a Pd(111) coating on TiO2(001) (anatase type) was studied in ML-r²SCAN+rVV10 (remark: this method failed a lab check), where its work of interfacial separation per unit area equals 1.3 J m-2.